Estimated by a model fitted to DFT

a rhombohedral Al2O3 (0001)/trigonal SrMg2Bi2 (0001) stack was studied in surrogate r²SCAN+rVV10, where its interfacial work of separation equals 2 J/m². Within surrogate r²SCAN+rVV10, a tetragonal Y2BiO2 (001)/tetragonal HfH2 (101) stack is found to have an interfacial work of separation of 1.7 J/m². a cubic PtAl (110)/trigonal SiO2 (10-11) stack was studied in surrogate r²SCAN+rVV10 (remark: this method failed a lab check: work of separation), where its interfacial work of separation equals 2.3 J/m². Within surrogate r²SCAN+rVV10, a hexagonal Ru7B3 (10-10)/L12 ScRh3 (100) stack is found to have an interfacial work of separation of 4.5 J/m². a hexagonal PbI2 (0001)/β-YSF (10-10) stack was studied in surrogate r²SCAN+rVV10, where its interfacial work of separation equals 0.2 J/m². an orthorhombic Bi2GeO5 (100)/monoclinic HfSe3 (001) stack was studied in surrogate r²SCAN+rVV10, where its interfacial work of separation equals 0.3 J/m². Fd-3m Ge(100) on R3m InSe(0001) was studied in surrogate r²SCAN+rVV10, where its interfacial work of separation equals 0.4 J/m². Within surrogate r²SCAN+rVV10, a trigonal Ta2C (10-10)/orthorhombic MgSiN2 (100) stack (remark: this method failed a lab check: work of separation) is found to have an interfacial work of separation of 4 J/m². a η′-Cu6Sn5 (110)/tetragonal BaMoO4 (001) stack was studied in surrogate r²SCAN+rVV10 (remark: this method failed a lab check: work of separation), where its interfacial work of separation equals 0.6 J/m². Within surrogate r²SCAN+rVV10, P-3m1 Co2AlSi2(01-11) on P63/mmc Er(0001) is found to have an interfacial work of separation of 3.4 J/m². Within surrogate r²SCAN+rVV10, an orthorhombic FeAl6 (001)/hexagonal CuS (0001) stack is found to have an interfacial work of separation of 2.4 J/m². a β-Mo2N (101)/rhombohedral InF3 (10-14) stack was studied in surrogate r²SCAN+rVV10 (remark: this method failed a lab check: work of separation), where its interfacial work of separation equals 2.4 J/m². Within surrogate r²SCAN+rVV10, a fcc Au (110)/monoclinic MoO2 (10-1) stack is found to have an interfacial work of separation of 0.8 J/m². Within surrogate r²SCAN+rVV10, a hexagonal Mg (0001)/orthorhombic CaTi2O4 (021) stack is found to have an interfacial work of separation of 2.1 J/m². an orthorhombic ScAlN2 (010) [wurtzite (10-10)]/tetragonal HfO2 (001) stack was studied in surrogate r²SCAN+rVV10, where its interfacial work of separation equals 2.3 J/m². an orthorhombic Ru2Si (010)/Heusler Co2MnSn (110) stack was studied in surrogate r²SCAN+rVV10, where its interfacial work of separation equals 4.2 J/m².